Learned estimates of DFT results (not first-principles results):

Formula & Symmetry & Case & Theory & Remark & Result \\
\hline
Dy2ZnSe4 & Pnma & Zn on Dy's site, in the growth that favours it most & ML-r²SCAN with HSE06 band edges & further charges may be stable & defect formation energy with E_F halfway between the VBM and CBM 0.59 eV \\
C16H28N10O10Zn & P-1, #2 & native oxygen interstitial (O_i), growth conditions most conducive to defect formation & ML-r²SCAN with HSE06 band edges & further charges may be stable & defect formation energy with E_F halfway between the VBM and CBM 2.00 eV \\
Be2GeSiAs4 & I-4 & O on As's site & an ML model of the study of a defect (r²SCAN, against HSE06's band edges) & further charges may be stable & ΔE_f of the defect at midgap under optimal growth conditions for its formation 3.60 eV \\
AlZn2PN4 & I-4, #82 & nitrogen vacancy defect (VN), growth conditions most conducive to defect formation & ML-r²SCAN with HSE06 band edges & further charges may be stable & defect formation energy with E_F halfway between the VBM and CBM 2.78 eV \\
Zn2BaO3 & Cmc21, #36 & copper interstitial (Cu_i) & an ML model of the study of a defect (r²SCAN, against HSE06's band edges) & further charges may be stable & ΔE_f of the defect at midgap under optimal growth conditions for its formation 1.72 eV \\
Bi2W3O12 & Pbcn & Eu on Bi's site, in the growth that favours it most & ML-r²SCAN with HSE06 band edges & further charges may be stable & defect formation energy with E_F halfway between the VBM and CBM 0.47 eV \\
ordered ZnTe0.75Se0.25 & P-43m, #215 & hydrogen interstitial (H_i) & an ML model of the study of a defect (r²SCAN+rVV10, against HSE06's band edges) & further charges may be stable & ΔE_f of the defect at midgap under optimal growth conditions for its formation 2.13 eV \\
HfTi3O8 & P-1 & N on O's site, in the growth that favours it most & ML-r²SCAN with HSE06 band edges & further charges may be stable & defect formation energy with E_F halfway between the VBM and CBM 2.24 eV \\
tungsten(IV) selenide (WSe2) & P63/mmc, #194 & gallium interstitial (Ga_i) & an ML model of the study of a defect (r²SCAN+rVV10, against HSE06's band edges) & further charges may be stable & ΔE_f of the defect at midgap under optimal growth conditions for its formation 3.15 eV \\
BeHg4Se5 & I-4, #82 & hydrogen interstitial (H_i), growth conditions most conducive to defect formation & ML-r²SCAN+rVV10 with HSE06 band edges & further charges may be stable & defect formation energy with E_F halfway between the VBM and CBM 0.89 eV \\
SnPt2S6 & C2/m, #12 & nitrogen atom occupying a sulfur lattice site (NS), growth conditions most conducive to defect formation & ML-r²SCAN+rVV10 with HSE06 band edges & further charges may be stable & defect formation energy with E_F halfway between the VBM and CBM 3.46 eV \\
GaInO3 & P63/mmc, #194 & iron atom occupying an indium lattice site (FeIn), growth conditions most conducive to defect formation & ML-r²SCAN with HSE06 band edges & further charges may be stable & defect formation energy with E_F halfway between the VBM and CBM 0.49 eV \\